| Crystal | Space group | Functional | Refractive index |
|---|---|---|---|
| Ac2CdO4 | P21/c | ML-r²SCAN, of the electrons alone, at long wavelengths | 2.06 |
| monoclinic indium scandium nitride InSc$_2$N$_3$ | Cc | ML-r²SCAN | 2.56 |
| tetragonal Sr$_6$Y$_3$Ga$_3$As$_4$O$_{21}$ | P4$_2$ | ML-r²SCAN+U and HSE06 | 1.90 |
| orthorhombic AgNaSeS$_4$ | Imma | ML-HSE | 2.58 |
| hexagonal Li$_2$As$_{10}$H$_{10}$ | P6$_4$22 | ML-HSE | 2.32 |
| glaserite-type Rb$_3$LuV$_2$O$_8$ | - | ML-r²SCAN and HSE06 | 1.75 |
| Sr2Y2O5 | C2/m | ML-HSE | 1.86 |
| Sn4O(SbO4)2 | P21/c | ML-HSE | 2.16 |